# Estimates from a network trained on simulations for materials that may not exist (not simulated directly)

Ba<sub>2</sub>ZnO<sub>3</sub>(001) on top of SnO<sub>2</sub>(100), coincidence cell 2 | ML-r2SCAN+rVV10 with HSE06 band edges | valence band offset of Ba<sub>2</sub>ZnO<sub>3</sub> with respect to SnO<sub>2</sub>: 1.51 eV
RuIn<sub>3</sub>(100) on top of Ag<sub>2</sub>BaSnS<sub>4</sub>(001) | ML-r2SCAN+rVV10 with HSE06 band edges | valence band offset of RuIn<sub>3</sub> with respect to Ag<sub>2</sub>BaSnS<sub>4</sub>: 0.41 eV
NaCl(100) on top of ZnAl<sub>2</sub>O<sub>4</sub>(110) | ML-r2SCAN+rVV10 with HSE06 band edges | valence band offset of NaCl with respect to ZnAl<sub>2</sub>O<sub>4</sub>: -0.47 eV
MgSc<sub>2</sub>S<sub>4</sub>(110) on top of tetragonal GeO<sub>2</sub>(110) | ML-r2SCAN+rVV10 with HSE06 band edges | valence band offset of MgSc<sub>2</sub>S<sub>4</sub> with respect to GeO<sub>2</sub>: 2.12 eV
hexagonal CdSe(11-20) on top of BeO(11-20) | ML-r2SCAN+rVV10 with HSE06 band edges | valence band offset of CdSe with respect to BeO: 2.59 eV
Pb<sub>2</sub>ZrTiO<sub>6</sub>(100) [perovskite (110)] on top of Ge(111) | ML-r2SCAN+rVV10 with HSE06 band edges | valence band offset of Pb<sub>2</sub>ZrTiO<sub>6</sub> with respect to Ge: -2.76 eV
SrNb<sub>2</sub>O<sub>6</sub>(010) on top of Zn<sub>2</sub>SnO<sub>4</sub>(010) [spinel (110)] | ML-r2SCAN+rVV10 with HSE06 band edges | valence band offset of SrNb<sub>2</sub>O<sub>6</sub> with respect to Zn<sub>2</sub>SnO<sub>4</sub>: -0.93 eV
BaMg<sub>2</sub>Sb<sub>2</sub>(10-11) on top of monoclinic HfO<sub>2</sub>(11-1) | ML-r2SCAN+rVV10 with HSE06 band edges | valence band offset of BaMg<sub>2</sub>Sb<sub>2</sub> with respect to HfO<sub>2</sub>: 4.12 eV
rhombohedral Al<sub>2</sub>O<sub>3</sub>(0001) on top of SnSb<sub>2</sub>Te<sub>4</sub>(0001) | ML-r2SCAN+rVV10 with HSE06 band edges | valence band offset of Al<sub>2</sub>O<sub>3</sub> with respect to SnSb<sub>2</sub>Te<sub>4</sub>: -2.40 eV
Si(100) on top of Cu<sub>3</sub>PSe<sub>4</sub>(010) | ML-r2SCAN+rVV10 with HSE06 band edges | valence band offset of Si with respect to Cu<sub>3</sub>PSe<sub>4</sub>: 0.04 eV
Na<sub>2</sub>PtO<sub>2</sub>(010) on top of SrTiO<sub>3</sub>(110) | ML-r2SCAN+rVV10 with HSE06 band edges | valence band offset of Na<sub>2</sub>PtO<sub>2</sub> with respect to SrTiO<sub>3</sub>: 1.85 eV
Cu<sub>3</sub>TaS<sub>4</sub>(110) on top of KPrO<sub>2</sub>(10-14) | ML-r2SCAN+rVV10 with HSE06 band edges (remark: 4f levels left out) | valence band offset of Cu<sub>3</sub>TaS<sub>4</sub> with respect to KPrO<sub>2</sub>: 0.65 eV
ZnAl<sub>2</sub>O<sub>4</sub>(111) on top of Bi<sub>2</sub>Te<sub>2</sub>Se(0001) | ML-r2SCAN+rVV10 with HSE06 band edges | valence band offset of ZnAl<sub>2</sub>O<sub>4</sub> with respect to Bi<sub>2</sub>Te<sub>2</sub>Se: -0.92 eV
P-3m1 BaMg2P2(0001) on R-3m Ba2NF(10-14) | ML-r2SCAN+rVV10 with HSE06 band edges | valence band offset of BaMg<sub>2</sub>P<sub>2</sub> with respect to Ba<sub>2</sub>NF: 0.26 eV
Ag<sub>2</sub>BaGeS<sub>4</sub>(110) on top of BaSiN<sub>2</sub>(010) | ML-r2SCAN+rVV10 with HSE06 band edges | valence band offset of Ag<sub>2</sub>BaGeS<sub>4</sub> with respect to BaSiN<sub>2</sub>: -0.21 eV
SrHfO<sub>3</sub>(001) on top of PbSe(110) | ML-r2SCAN+rVV10 with HSE06 band edges | valence band offset of SrHfO<sub>3</sub> with respect to PbSe: -2.85 eV
SiO<sub>2</sub>(001) [P4<sub>1</sub>2<sub>1</sub>2] on top of Ga<sub>2</sub>AsP(100) [zincblende (110)] | ML-r2SCAN+rVV10 with HSE06 band edges | valence band offset of SiO<sub>2</sub> with respect to Ga<sub>2</sub>AsP: -3.62 eV
MgCN<sub>2</sub>(01-12) on top of SnO<sub>2</sub>(101), coincidence cell 3 | ML-r2SCAN+rVV10 with HSE06 band edges | valence band offset of MgCN<sub>2</sub> with respect to SnO<sub>2</sub>: 1.38 eV
CdCl<sub>2</sub>(0001) on top of CaSiO<sub>3</sub>(100) [Pm-3m] | ML-r2SCAN+rVV10 with HSE06 band edges | valence band offset of CdCl<sub>2</sub> with respect to CaSiO<sub>3</sub>: -2.12 eV
Pnma BaI2(001) on Pnma LaLuO3(001) | ML-r2SCAN+rVV10 with HSE06 band edges | valence band offset of BaI<sub>2</sub> with respect to LaLuO<sub>3</sub>: 0.24 eV
Ga<sub>2</sub>AsP(001) [zincblende (100)] on top of MgB<sub>7</sub>(010) | ML-r2SCAN+rVV10 with HSE06 band edges | valence band offset of Ga<sub>2</sub>AsP with respect to MgB<sub>7</sub>: 0.30 eV
Pmn21 Cu2ZnSiS4(110) on Pnma Sb2S3(100) | ML-r2SCAN+rVV10 with HSE06 band edges | valence band offset of Cu<sub>2</sub>ZnSiS<sub>4</sub> with respect to Sb<sub>2</sub>S<sub>3</sub>: 0.60 eV
ScPdSb(110) on top of Si(100), coincidence cell 4 | ML-r2SCAN+rVV10 with HSE06 band edges | valence band offset of ScPdSb with respect to Si: 0.61 eV
Pnma Ca2Sn(001) on Pnma MgB4(001) | ML-r2SCAN+rVV10 with HSE06 band edges | valence band offset of Ca<sub>2</sub>Sn with respect to MgB<sub>4</sub>: -0.07 eV
cubic GeTe(110) on top of CaPtO<sub>3</sub>(110) | ML-r2SCAN+rVV10 with HSE06 band edges | valence band offset of GeTe with respect to CaPtO<sub>3</sub>: 1.21 eV
ZnSb(010) on top of SrSnO<sub>3</sub>(010) | ML-r2SCAN+rVV10 with HSE06 band edges | valence band offset of ZnSb with respect to SrSnO<sub>3</sub>: 3.14 eV
KTaO<sub>3</sub>(110) on top of Si(110), coincidence cell 3 | ML-r2SCAN+rVV10 with HSE06 band edges | valence band offset of KTaO<sub>3</sub> with respect to Si: -3.39 eV
Si<sub>2</sub>CN<sub>4</sub>(100) on top of WSe<sub>2</sub>(0001), coincidence cell 2 | ML-r2SCAN+rVV10 with HSE06 band edges | valence band offset of Si<sub>2</sub>CN<sub>4</sub> with respect to WSe<sub>2</sub>: -2.16 eV
Fm-3m RbBr(100) on Pm-3m SrTiO3(100) | ML-r2SCAN+rVV10 with HSE06 band edges | valence band offset of RbBr with respect to SrTiO<sub>3</sub>: 0.31 eV
Bi<sub>4</sub>Ge<sub>3</sub>O<sub>12</sub>(100) on top of BaS(100) | ML-r2SCAN+rVV10 with HSE06 band edges | valence band offset of Bi<sub>4</sub>Ge<sub>3</sub>O<sub>12</sub> with respect to BaS: -1.34 eV
SnF<sub>3</sub>(110) on top of CaO(100), coincidence cell 2 | ML-r2SCAN+rVV10 with HSE06 band edges | valence band offset of SnF<sub>3</sub> with respect to CaO: -0.54 eV
I-42d CdSnP2(110) on Ia-3 Gd2O3(110) | ML-r2SCAN+rVV10 with HSE06 band edges (remark: 4f levels left out) | valence band offset of CdSnP<sub>2</sub> with respect to Gd<sub>2</sub>O<sub>3</sub>: 2.20 eV